Machine-learning estimates, not calculations

* crystalline InGaZnO4, with Ga and Zn ordered in rows, Re_Ga-Ta_Ga complex: ML-HSE06 binding energy for E_F pinned at the conduction band's bottom 0.32 eV
* zinc-blende ZnS, V_Zn vacancy paired with an iron atom at an interstitial site: estimated HSE06 (remark: shallow levels aren't counted) +1/0 ionization level above the VBM 0.35 eV
* w-AlN, interstitial Fe next to interstitial H: ML-estimated HSE06 (remark: shallow levels aren't counted) +2/+1 level below the conduction band minimum 3.39 eV
* monoclinic Ga2O3, Mn at an interstitial site in the first coordination shell of Mo on the Ga sublattice: estimated HSE06 binding energy (positive if they attract) (Fermi level at the host's own trapped hole's level) -2.95 eV